Task: estimate the ML-DFT-r2SCAN result for a-Ga<sub>0.51</sub>La<sub>0.44</sub>Ba<sub>0.05</sub>O<sub>1.475</sub> (remark: a learned potential made the glass).
Answer: static dielectric constant 18